Surrogate-model predictions

When the pyrite-type PdAs2(110)/orthorhombic BiInO3(010) interface is calculated with estimated r2SCAN+rVV10 (remark: this method failed a lab check: work of separation), the work of separation is 1.1 J/m2.

When the L12-ordered CuAu3(110)/cubic Mo3Ga(110) interface is calculated with estimated r2SCAN+rVV10, the work of separation is 4 J/m2.